Source of all values: a machine-learned model estimating the named method's output, not calculations or measurements. Some random noise has been added.

Modelling the Ga (α-gallium)/Si(001) interface with substitutional Mg on the Si site (remark: an idealized interface) with ML-r²SCAN, one finds that the segregation energy (energy change on moving the dopant from inside the semiconductor to its most stable interface site) is -2.34 eV.
Modelling substitutional Se on the O site paired with substitutional Se on the O site in B4 ZnO with ML-HSE, one finds that the Eb (positive if bound) for neutral pair from neutral constituents is -0.68 eV.
Turning to the Agᵢ–Hᵢ complex in cubic yttrium oxide (Ia3̄), the ML-HSE binding energy (positive if they attract) (between neutral defects) amounts to 0.9 eV.
What does ML-HSE give for the neutral-state binding energy of a single Ge atom replacing Mo with the Mo monovacancy as its nearest neighbour in monolayer MoS2? 1.0 eV.
Question: For the Te_{O}-Si_{O} associate in bixbyite In2O3, what is the binding energy for neutral defects (positive = bound) in ML-HSE? Answer: 0.5 eV.
With the ML-r²SCAN functional, the energy of segregation (dopant at the optimal interface site minus dopant in the semiconductor) for interstitial Cl where ZrGe (FeB type) meets Si(111) (remark: an idealized interface) works out to -1.5 eV.
Applied to W(110) bonded to Ti-ended Ti5Si3(0001) with H at an areal density of 3.1 nm^-2 in between (remark: this method has passed no lab check, and failed one on pairs that react), ML-r2SCAN+rVV10 gives the relaxed work of separation (cost per unit area of detaching the film, with the impurity on the more favourable face) as 3.0 J m-2.
The overall binding energy that ML-HSE assigns to the GaSb3V complex in Si (remark: all defects neutral) is 6.37 eV.
The binding energy (positive if they attract) (between neutral defects) obtained with ML-HSE for Ba on Ga's site next to O on N's site in wurtzite GaN (P63mc) is about 3.97 eV.
System: the Al-on-Si substitution in the interfacial region of IrGe (MnP type)/Si(111) (remark: an idealized interface); functional: ML-r²SCAN; bulk-to-interface transfer energy (dopant energy at the best interface site minus that in the semiconductor): -1.35 eV.
If you need the interface segregation energy (lowest-energy interface site minus semiconductor bulk site) for the Se_Si substitutional defect at the SiGe(110) face beneath a layer of PdCu3 (relaxed from COD 5910109) (remark: an idealized interface), ML-r²SCAN gives -2.2 eV.
The predicted bulk-to-interface transfer energy (dopant energy at the best interface site minus that in the semiconductor) for an extra Pt atom between lattice sites at the plane of contact between Cd (hcp) and Si(110) (remark: an idealized interface), using ML-r²SCAN, is about -1.74 eV.
ML-HSE | a substitutional Ni atom paired with a substitutional Zn atom (Ni$_{Ge}$–Zn$_{Ge}$) in diamond-cubic germanium (#227) | pair binding energy for neutral pair from neutral constituents (positive if bound) | about -0.1 eV
